According to ML-r2SCAN with HSE06 band edges, a film of HfZn$_2$ on ZnO (10$\bar{1}$0) (remark: this method failed a lab check) has a Φ$_{Bn}$ of -0.35 eV. At the ML-r2SCAN with HSE06 band edges level, a film of Mo$_2$C on Si (110) (remark: this method failed a lab check) shows a Φ$_{Bn}$ of 0.44 eV. According to ML-r2SCAN with HSE06 band edges, a film of PtSn on Si (100), with Cl segregation (remark: this method failed a lab check) has a Φ$_{Bn}$ of 0.64 eV. According to ML-r2SCAN with HSE06 band edges, a film of NbIr on ZnTe (001) (remark: this method failed a lab check) has a Φ$_{Bn}$ of 1.36 eV. At the ML-r2SCAN with HSE06 band edges level, a film of NbPtSi on c-BN (001) (remark: this method failed a lab check) shows a Φ$_{Bn}$ of 3.22 eV. According to ML-r2SCAN with HSE06 band edges, a film of CaSi on ZnO (0001) (remark: this method failed a lab check) has a Φ$_{Bn}$ of -0.77 eV. At the ML-r2SCAN with HSE06 band edges level, NbCrN on AlN(0001) (remark: this method failed a lab check) shows a Φ$_{Bn}$ of 2.95 eV. At the ML-r2SCAN with HSE06 band edges level, a film of NbC on Si (111), with Be segregation (remark: this method failed a lab check) shows a Φ$_{Bn}$ of 0.44 eV. According to ML-r2SCAN with HSE06 band edges, a film of YNi$_3$ on Ge (111) (remark: this method failed a lab check) has a Φ$_{Bn}$ of 0.40 eV. At the ML-r2SCAN with HSE06 band edges level, a film of PtZn on Cd$_2$SeTe (001) (remark: this method failed a lab check) shows a Φ$_{Bn}$ of 0.01 eV. At the ML-r2SCAN with HSE06 band edges level, a film of Pt$_5$Ga$_3$ on β-Ga$_2$O$_3$ (100) (remark: this method failed a lab check) shows a Φ$_{Bn}$ of 0.61 eV. At the ML-r2SCAN with HSE06 band edges level, a film of Zr$_3$Co on Ge (110) (remark: this method failed a lab check) shows a Φ$_{Bn}$ of 0.54 eV.